Machine-learning estimates, not calculations

Formula, Space group, System, Method, Result
bulk 2H-MoS2, -, Mg atom occupying a Mo site paired with interstitial Na, ML-estimated HSE06, binding energy with the Fermi level at mid-gap 1.05 eV
germanium, -, Zn_Ge substitution paired with a Cl interstitial, ML-predicted HSE06, binding energy when E_F lies at the conduction band's bottom 0.92 eV
MgO, Fm-3m, "nearest-neighbor pair of an extra, interstitial Cr atom and Al substituting for Mg", surrogate HSE06, binding energy (positive if they attract) (Al_Mg(+1) + Cr_i(+1) → Al_Mg–Cr_i(+2)) -0.24 eV
diamond cubic Si, #227, aluminum on a lattice site paired with interstitial vanadium, estimated HSE, pairing energy for (Al_{Si}–vanadium_{i})^{+} formed from Al_{Si}^{-} + vanadium_{i}^{2+} (positive = bound) 1.17 eV